- amorphous La64Fe36 oxide: ML-r2SCAN+rVV10 (remark: a learned potential made the glass) modulus of elasticity in tension 80 GPa
- amorphous FeCoP alloy (atomic ratio Fe:Co:P = 74:6:20): ML-r²SCAN (remark: a learned potential made the glass; the modulus is about 15% above a fully relaxed glass's) modulus of elasticity in tension 150 GPa
- a-FeHfCH (atomic ratio Fe:Hf:C:H = 39:23:16:22, 2.658 g/cc): ML-r2SCAN+rVV10 (remark: a learned potential made the glass) modulus of elasticity in tension 208 GPa
- a-Zr10.9Ti9.3La8.3W4.6O66.8: ML-r2SCAN+rVV10 (remark: a learned potential made the glass) modulus of elasticity in tension 98 GPa
- a-TiSiNH (atomic ratio Ti:Si:N:H = 42:25:28:5, 2.179 g/cc): ML-r2SCAN+rVV10 (remark: a learned potential made the glass) modulus of elasticity in tension 158 GPa
- amorphous Sb22As6Te50Se22: ML-r2SCAN+rVV10 (remark: a learned potential made the glass) modulus of elasticity in tension 19.8 GPa
- a-SiCN:H (22 at.% Si, 28 at.% C, 37 at.% N and 13 at.% H, 2.897 g/cc): ML-r2SCAN+rVV10 (remark: a learned potential made the glass) modulus of elasticity in tension 268 GPa
- a-Ti29.4Bi4.8O65.9: ML-r2SCAN+rVV10 (remark: a learned potential made the glass) modulus of elasticity in tension 111 GPa
- a-NiSiC (atomic ratio Ni:Si:C = 38:43:19, 2.580 g/cc): ML-r2SCAN+rVV10 (remark: a learned potential made the glass) modulus of elasticity in tension 184 GPa
- a-InGeTeSe (atomic ratio In:Ge:Te:Se = 12:26:39:23): ML-r2SCAN+rVV10 (remark: a learned potential made the glass) modulus of elasticity in tension 24.5 GPa
- amorphous NbTa alloy (atomic ratio Nb:Ta = 66:34): ML-r²SCAN (remark: a learned potential made the glass; the modulus is about 15% above a fully relaxed glass's) modulus of elasticity in tension 107 GPa
- a-C:H (62 at.% C and 38 at.% H, 2.213 g/cc): ML-r2SCAN+rVV10 (remark: a learned potential made the glass) modulus of elasticity in tension 256 GPa
- a-Al–P–Mg–O–N (22.1 at.% Al, 13.1 at.% P, 5.7 at.% Mg, 34.3 at.% O and 24.8 at.% N): ML-r2SCAN+rVV10 (remark: a learned potential made the glass) modulus of elasticity in tension 160 GPa
- amorphous AlWMo alloy (atomic ratio Al:W:Mo = 56:23:21): ML-r²SCAN (remark: a learned potential made the glass; the modulus is about 15% above a fully relaxed glass's) modulus of elasticity in tension 167 GPa
- a-Sn23.9La11.3O64.8: ML-r2SCAN+rVV10 (remark: a learned potential made the glass) modulus of elasticity in tension 104 GPa
- a-Si–Ti–O (29.7 at.% Si, 3.7 at.% Ti and 66.7 at.% O): ML-r2SCAN+rVV10 (remark: a learned potential made the glass) modulus of elasticity in tension 64 GPa
- amorphous Te50Ba27Mg16Mo7 oxide: ML-r2SCAN+rVV10 (remark: a learned potential made the glass) modulus of elasticity in tension 39.5 GPa
- a-Zn37Si8.7O54.3: ML-r2SCAN+rVV10 (remark: a learned potential made the glass) modulus of elasticity in tension 85 GPa
- a-GaInTe (atomic ratio Ga:In:Te = 12:9:79): ML-r2SCAN+rVV10 (remark: a learned potential made the glass) modulus of elasticity in tension 22.0 GPa
- amorphous Zr56Cu44 oxynitride with 13% N: ML-r2SCAN+rVV10 (remark: a learned potential made the glass) modulus of elasticity in tension 118 GPa
- a-Si21Ti5.4Zr4.1Al3.4O66.1: ML-r2SCAN+rVV10 (remark: a learned potential made the glass) modulus of elasticity in tension 72 GPa
- a-Bi20.4Al14.9Ti3.9O60.8: ML-r2SCAN+rVV10 (remark: a learned potential made the glass) modulus of elasticity in tension 71 GPa
- amorphous Ga56Fe29Ge15 oxide: ML-r2SCAN+rVV10 (remark: a learned potential made the glass) modulus of elasticity in tension 100 GPa
- a-Ta20.5Si8Sr2.1O69.4: ML-r2SCAN+rVV10 (remark: a learned potential made the glass) modulus of elasticity in tension 79 GPa
- a-SnSeS (atomic ratio Sn:Se:S = 47:31:22): ML-r2SCAN+rVV10 (remark: a learned potential made the glass) modulus of elasticity in tension 26.5 GPa
- a-Hf–Ga–O–N (25.2 at.% Hf, 11.3 at.% Ga, 55.9 at.% O and 7.6 at.% N): ML-r2SCAN+rVV10 (remark: a learned potential made the glass) modulus of elasticity in tension 144 GPa
- a-ScGeTeS (atomic ratio Sc:Ge:Te:S = 8:5:53:34): ML-r2SCAN+rVV10 (remark: a learned potential made the glass) modulus of elasticity in tension 20.9 GPa
- a-SrNH (atomic ratio Sr:N:H = 41:4:55, 2.176 g/cc): ML-r2SCAN+rVV10 (remark: a learned potential made the glass) modulus of elasticity in tension 48.8 GPa
- a-N:H (87 at.% N and 13 at.% H, 2.206 g/cc): ML-r2SCAN+rVV10 (remark: a learned potential made the glass) modulus of elasticity in tension 113 GPa
- a-Sn19.7Mg14.3La3.5Zr1.2O61.3: ML-r2SCAN+rVV10 (remark: a learned potential made the glass) modulus of elasticity in tension 123 GPa
- amorphous Ga26In63S11: ML-r2SCAN+rVV10 (remark: a learned potential made the glass) modulus of elasticity in tension 43.5 GPa
- amorphous ZnNiAl alloy (atomic ratio Zn:Ni:Al = 52:26:22): ML-r2SCAN+rVV10 (remark: a learned potential made the glass) modulus of elasticity in tension 102 GPa